Estimates, from a fitted model

# ML-estimated high-frequency dielectric constant; ML-estimated formation enthalpy [eV/atom]; ML-estimated Debye temperature θ_D [K]
Te₂H₂₄C₄₀ 3.61, 0.14, 249
Al₀.₆₄In₀.₁₃Fe₀.₀₉₂Ga₀.₁₃₈N 4.73, -1.18, 684
TlKClF₇ 2.27, -1.58, 160
KAs2O5 2.96, -1.66, 366
MnBi0.2Sb1.8Te4 30.0, -0.25, 165
CoBa₂Te₃ 7.6, -1.33, 173
Cc Al0.05Ga1.95S3 5.4, -1.06, 312
chlorine pentafluoride 2.35, -0.71, 184